Output of a DFT surrogate for possibly hypothetical materials (not simulated directly)

Compound	Space group	System	Functional	Remark	Result
nickel(001) bonded to Ti-terminated pentatitanium trisilicide (0001)	-	-	ML-r2SCAN+rVV10	this method failed a lab check	work of separation 4.45 J/m²
a-Zn32Te62S6 (at.%)	-	-	ML-r2SCAN+rVV10	a learned potential made the glass	density 5.36 g/cm³
monolayer tungsten disulfide supported on copper(111)	-	-	ML-r2SCAN+rVV10 with HSE06 band edges	this method failed a lab check	electron barrier 0.56 eV
Fm-3m Ag(111) on R-3m NaYS2(0001)	-	-	ML-r2SCAN+rVV10 with HSE06 band edges	this method failed a lab check	electron barrier 2.22 eV
a-Mg21B45N34 (at.%, density 2.682 g/cm³)	-	-	ML-r2SCAN+rVV10	a learned potential made the glass	formation energy -0.69 eV/atom
V2OCl4	R3m, rhombohedral	-	ML-r2SCAN+U	-	formation energy -1.75 eV/atom
amorphous Hf63Mg21Si16 oxide	-	-	ML-r2SCAN+rVV10	a learned potential made the glass	formation energy -3.48 eV/atom
BiSGaSe2	R3m	at 300 K	ML-r2SCAN+rVV10	-	isotopically pure lattice thermal conductivity 2.24 W/(m K)
FeGeF7	P2_1/c, monoclinic	-	ML-r2SCAN+U+rVV10	-	electron effective mass 33 m_e
InGaAs (56.25% In)/GaAsSb (50% Sb) interface (substrate: InP(001))	-	-	ML-HSE06 + SOC	this method failed a lab check	electron barrier from the first layer into the second 0.49 eV
amorphous calcium magnesium oxide/monolayer molybdenum disulfide	-	-	ML-r2SCAN with hybrid band edges	a learned potential made the glass; this method failed a lab check	electron barrier 3.14 eV
amorphous SiO2/HfO2 stack with an oxide layer whose cations are 75% tin and 25% ytterbium	-	-	ML-r2SCAN meta-GGA	a learned potential made the glass; this method failed a lab check; the HfO2 is largely crystalline	threshold shift -0.052 V
Mg0.0625Zn0.9375O/In0.3125Al0.4375Ga0.25N on GaN(0001)	-	-	ML-HSE06 + SOC	this method failed a lab check	hole barrier from the first layer into the second -0.02 eV
LiY4Ni3	I4/mmm, tetragonal	-	ML-r2SCAN meta-GGA	-	plasma frequency 3.99 eV
NbGaAl	Cmcm, orthorhombic	(001) surface plane	ML-r2SCAN meta-GGA	-	surface energy 1.83 J/m2
PtSe2	Pa-3	(100) surface	ML-r2SCAN meta-GGA	-	adsorption energy of H by r2SCAN 0.03 eV
Na2Mg2Zn3S6	Ibam, orthorhombic	-	ML-HSE06 hybrid DFT	-	predicted band gap 3.64 eV
platinum(111) bonded to barium oxide (110)	-	-	ML-r2SCAN+rVV10 with HSE06 band edges	-	electron barrier 1.52 eV
Al10O9P4	P-6	-	ML-r2SCAN meta-GGA	-	shear modulus 55 GPa
monolayer gallium(II) sulfide supported on niobium(110)	-	-	ML-r2SCAN+rVV10 with HSE06 band edges	this method failed a lab check	electron barrier 1.51 eV
Ba2TiC2O8	P4bm, tetragonal	O-site vacancy (V(O))	ML-r2SCAN with HSE06 band edges	further charges may be stable	transition level above valence band (+1/0) 4.02 eV
Zn9Ga3Ni2Rh4	C2/c, monoclinic	-	ML-r2SCAN meta-GGA	without LO-TO splitting	highest zone-center phonon 268 cm-1
Er9Si3GeSb3Se8	Amm2, orthorhombic	(113) surface plane	ML-r2SCAN meta-GGA	-	surface energy 0.74 J/m2
Mg2Pt2Zn3	C2/m, monoclinic	-	ML-r2SCAN meta-GGA	-	predicted band gap 0.00 eV
YPb2 on 4H-SiC(0001)	-	-	ML-r2SCAN with HSE06 band edges	this method failed a lab check	electron barrier 1.35 eV
BaPaSbO6	Pna2_1, orthorhombic	-	ML-r2SCAN meta-GGA	-	static dielectric constant 16.0
iridium(111) bonded to Al2SiO5(101)	-	-	ML-r2SCAN+rVV10 with HSE06 band edges	-	electron barrier 3.40 eV
largely disordered iron monosilicide gate on amorphous alumina	-	-	ML-r2SCAN meta-GGA	a learned potential made the glass; this method failed a lab check	effective work function 4.24 eV
Al7Ge	R-3	(0001) surface	ML-r2SCAN meta-GGA	-	surface energy 0.74 J/m2
BaSr4Au2O8	I4/mmm, tetragonal	substitutional Li on the Sr site (Li(Sr)), at the chemical potential limit most favorable to the defect	ML-r2SCAN with HSE06 band edges	further charges may be stable	formation energy with Fermi level in mid gap 1.08 eV
Fe3InN	Pm-3m, cubic	(100) surface plane	ML-RPBE	-	adsorption energy of OH by RPBE -0.10 eV
Fe6Sn3Pt20Rh4Pb3	I-4, tetragonal	-	ML-r2SCAN meta-GGA	without LO-TO splitting	highest zone-center phonon 243 cm-1